Machine-learning estimates for materials that may not exist:

formula	symmetry	theory	result
V3Zn3Co3As2O17(100)	P-1, #2	ML-r²SCAN+U	position of filled surface states above the valence band edge 0.213 eV
GaIr5	R3m	ML-DFT (r2SCAN)	11 component of the elastic stiffness tensor in Voigt notation 577 GPa
Ba2Sr5AgGe2Ru2	I4/mmm, #139	ML-DFT (r2SCAN)	magnetisation μ0M 0.019 T
SrGeC3	P21/m, #11	ML-DFT (r2SCAN)	Poisson's ratio 0.251